According to ML-r²SCAN with HSE06 band edges, AlP(001) covered by NbAu$_{2}$ (remark: this method failed a lab check) has an n-type Schottky barrier height of 0.77 eV.

At the ML-r²SCAN with HSE06 band edges level, Ge(110) covered by ScP (remark: this method failed a lab check) shows an n-type Schottky barrier height of 0.48 eV.

According to ML-r²SCAN with HSE06 band edges, InGaAs$_{2}$(001) covered by TiP (remark: this method failed a lab check) has an n-type Schottky barrier height of -0.05 eV.

At the ML-r²SCAN with HSE06 band edges level, CdS(000$\bar{1}$) covered by YRh$_{2}$ (remark: this method failed a lab check) shows an n-type Schottky barrier height of 0.03 eV.

According to ML-r²SCAN with HSE06 band edges, AlP(110) covered by WB (remark: this method failed a lab check) has an n-type Schottky barrier height of 0.61 eV.

At the ML-r²SCAN with HSE06 band edges level, BAs(001) covered by OsO$_{2}$ (remark: this method failed a lab check) shows an n-type Schottky barrier height of 1.36 eV.

At the ML-r²SCAN with HSE06 band edges level, 4H-SiC(0001) covered by Zr$_{2}$Pd (remark: this method failed a lab check) shows an n-type Schottky barrier height of 1.12 eV.

According to ML-r²SCAN with HSE06 band edges, AlGaN$_{2}$(0001) covered by Ti$_{2}$In$_{5}$ (remark: this method failed a lab check) has an n-type Schottky barrier height of 1.40 eV.

According to ML-r²SCAN with HSE06 band edges, NiP on 6H-SiC(000-1) (remark: this method failed a lab check) has an n-type Schottky barrier height of 1.02 eV.

At the ML-r²SCAN with HSE06 band edges level, 4H-SiC(000$\bar{1}$) covered by NbRh$_{3}$ (remark: this method failed a lab check) shows an n-type Schottky barrier height of 1.18 eV.

According to ML-r²SCAN with HSE06 band edges, Ge(100) covered by Pt$_{2}$Si (remark: this method failed a lab check) has an n-type Schottky barrier height of 0.65 eV.

At the ML-r²SCAN with HSE06 band edges level, GaN(0001) covered by Ta$_{2}$Ni (remark: this method failed a lab check) shows an n-type Schottky barrier height of 0.51 eV.

According to ML-r²SCAN with HSE06 band edges, AuIn2 on Si(110) (remark: this method failed a lab check) has an n-type Schottky barrier height of 0.70 eV.

At the ML-r²SCAN with HSE06 band edges level, CdS(0001) covered by Mo$_{5}$Si$_{3}$ (remark: this method failed a lab check) shows an n-type Schottky barrier height of -0.01 eV.

According to ML-r²SCAN with HSE06 band edges, GaN(0001) covered by HfSi$_{2}$ (remark: this method failed a lab check) has an n-type Schottky barrier height of 0.28 eV.

At the ML-r²SCAN with HSE06 band edges level, Ga$_{2}$AsP(110) covered by ErGa$_{2}$ (remark: this method failed a lab check; 4f levels left out) shows an n-type Schottky barrier height of 0.96 eV.

According to ML-r²SCAN with HSE06 band edges, AlN(000$\bar{1}$) covered by Pt$_{3}$In (remark: this method failed a lab check) has an n-type Schottky barrier height of 3.75 eV.

At the ML-r²SCAN with HSE06 band edges level, InBi on SiGe(110) (remark: this method failed a lab check) shows an n-type Schottky barrier height of 0.85 eV.

At the ML-r²SCAN with HSE06 band edges level, Y2C on H-terminated diamond(110) (remark: this method failed a lab check) shows an n-type Schottky barrier height of 3.93 eV.

According to ML-r²SCAN with HSE06 band edges, InGaP$_{2}$(001) covered by ScPd (remark: this method failed a lab check) has an n-type Schottky barrier height of 0.57 eV.

According to ML-r²SCAN with HSE06 band edges, N-terminated diamond(100) covered by PdSn (remark: this method failed a lab check) has an n-type Schottky barrier height of 3.28 eV.

At the ML-r²SCAN with HSE06 band edges level, Si(100) covered by LuB$_{2}$ (remark: this method failed a lab check) shows an n-type Schottky barrier height of 0.30 eV.

At the ML-r²SCAN with HSE06 band edges level, F-terminated diamond(111) covered by LaGa$_{2}$ (remark: this method failed a lab check) shows an n-type Schottky barrier height of 0.34 eV.

At the ML-r²SCAN with HSE06 band edges level, AlGaN$_{2}$(000$\bar{1}$) covered by Hf$_{3}$Ge$_{2}$ (remark: this method failed a lab check) shows an n-type Schottky barrier height of 1.89 eV.